Properties predicted by machine learning for possibly hypothetical materials

ML-r2SCAN+rVV10 run on BaSrZnTeO6 [F-43m], (110)-oriented surface finished: ionization energy = 6.3 eV
ML-r2SCAN+rVV10 run on SrIn2Na2As2 [R-3m] finished: shear modulus = 22 GPa